ML estimates for real and hypothetical materials (not first-principles results)

According to ML-DFT-r2SCAN, a-Mg0.5Si0.37Ca0.13O0.93N0.29 (remark: a learned potential made the glass) has a DC dielectric constant of 9.6.

At the ML-DFT-r2SCAN level, a-Al2O3-SnO2-P2O5 (molar ratio 61.3:31.9:6.7) (remark: a learned potential made the glass) shows a DC dielectric constant of 9.4.